Ti(0001) on TiB(210) (FeB structure) by ML-r2SCAN+rVV10 (remark: this method failed a lab check) => separation work 4.6 J/m2
Na(110)/BiOCl(001) (matlockite type) by ML-r2SCAN+rVV10 (remark: this method failed a lab check) => separation work 0.5 J/m2
Cr(110)/Pt-ended PtCoO<sub>2</sub>(0001) (delafossite type) by ML-r2SCAN+rVV10 (remark: this method failed a lab check) => separation work 6.0 J/m2
Au(001)/Ti<sub>2</sub>N(110) (anti-rutile type) by ML-r2SCAN+rVV10 (remark: this method failed a lab check) => separation work 3.5 J/m2
Pb(001)/YB<sub>6</sub>(111) (calcium hexaboride type) by ML-r2SCAN+rVV10 (remark: this method failed a lab check) => separation work 0.7 J/m2
CuAu(101)/W<sub>2</sub>B(101) (CuAl2 type) by ML-r2SCAN+rVV10 (remark: this method failed a lab check) => separation work 3.6 J/m2
Ta(110)/Ni<sub>2</sub>B(112) (CuAl2 type) by ML-r2SCAN+rVV10 (remark: this method failed a lab check) => separation work 5.0 J/m2
Rh(001)/MoSi<sub>2</sub>(001) (molybdenum disilicide type) by ML-r2SCAN+rVV10 (remark: this method failed a lab check) => separation work 5.4 J/m2
Os(0001)/PbF<sub>2</sub>(111) (fluorite type) by ML-r2SCAN+rVV10 (remark: this method failed a lab check) => separation work 0.9 J/m2
Hf(0001)/LaInO<sub>3</sub>(001) (orthorhombic perovskite type) by ML-r2SCAN+rVV10 (remark: this method failed a lab check) => separation work 3.7 J/m2
Ir(111) on B-ended NbB2(0001) (aluminium diboride structure) by ML-r2SCAN+rVV10 (remark: this method failed a lab check) => separation work 4.3 J/m2
Au(111) on Nb-ended NbB2(0001) (aluminium diboride structure) by ML-r2SCAN+rVV10 (remark: this method failed a lab check) => separation work 4.1 J/m2
Ag(001) on NbB(111) (CrB structure) by ML-r2SCAN+rVV10 (remark: this method failed a lab check) => separation work 2.5 J/m2
Ti(0001)/Nb<sub>2</sub>O<sub>5</sub>(100) (B-type pentoxide type) by ML-r2SCAN+rVV10 (remark: this method failed a lab check) => separation work 4.7 J/m2
V(110) on NbC(001) (rock salt structure) by ML-r2SCAN+rVV10 (remark: this method failed a lab check) => separation work 4.1 J/m2
NiAl(110) on TiB(210) (FeB structure) by ML-r2SCAN+rVV10 (remark: this method failed a lab check) => separation work 3.6 J/m2
Tl(0001)/ZrSiO<sub>4</sub>(100) (zircon type) by ML-r2SCAN+rVV10 (remark: this method failed a lab check) => separation work 0.5 J/m2
Cu<sub>3</sub>Au(111)/LaAlO<sub>3</sub>(11−20) (rhombohedral perovskite type) by ML-r2SCAN+rVV10 (remark: this method failed a lab check) => separation work 1.0 J/m2
Cu(001)/Mo-ended Mo<sub>3</sub>Si(110) (A15 type) by ML-r2SCAN+rVV10 (remark: this method failed a lab check) => separation work 3.8 J/m2
Os(0001)/MgO(001) (rock salt type) by ML-r2SCAN+rVV10 (remark: this method failed a lab check) => separation work 0.8 J/m2
Al(111)/YTaO<sub>4</sub>(−111) (M′-fergusonite type) by ML-r2SCAN+rVV10 (remark: this method failed a lab check) => separation work 0.9 J/m2
In(101)/V<sub>2</sub>C(111) (ζ-Fe2N type) by ML-r2SCAN+rVV10 (remark: this method failed a lab check) => separation work 2.4 J/m2
Tl(0001) on Sb2O3(100) (valentinite structure) by ML-r2SCAN+rVV10 (remark: this method failed a lab check) => separation work 0.2 J/m2
Rh(001)/La-ended La<sub>2</sub>SiO<sub>5</sub>(010) (X1 oxyorthosilicate type) by ML-r2SCAN+rVV10 (remark: this method failed a lab check) => separation work 1.3 J/m2